We used a machine-learned model to estimate what the named method would give for every value below; these are not calculations or measurements. Some random noise has been added.

For a complex of an interstitial B atom and the Pt-on-C substitution at nearest-neighbour separation in diamond, the ML-estimated HSE06 binding energy (separated minus paired, all defects neutral) is 4.0 eV.
The ML-estimated HSE06 number for the defect binding energy (pair and separate parts all uncharged, positive means bound) of a single Ag interstitial and one W atom in an interstitial position in adjacent positions in the zinc-blende BAs lattice is 0.85 eV.
The value we adopt for the ML-estimated HSE06 neutral binding energy (referenced to the two isolated neutral defects, positive if pairing is favoured) of a single Bi atom replacing O with the Co interstitial as its nearest neighbour in fluorite CeO2 is 2.0 eV.
The predicted binding energy (cost of moving the two defects far apart, all species neutral) for bixbyite Y2O3 containing substitutional Mo on the Y site and one Cl atom in an interstitial position as nearest neighbours, using ML-estimated HSE06, is 2.11 eV.
According to ML-estimated HSE06, the neutral binding energy (referenced to the two isolated neutral defects, positive if pairing is favoured) for one Ag atom in an interstitial position paired with Sb occupying one Si site at nearest-neighbour distance in 4H-SiC equals 0.18 eV.
The entry for the 1NN complex of one N atom in place of a host S atom with Si at a site normally held by S in ZnS records the ML-estimated HSE06 defect binding energy (pair and separate parts all uncharged, positive means bound) as 0.8 eV.
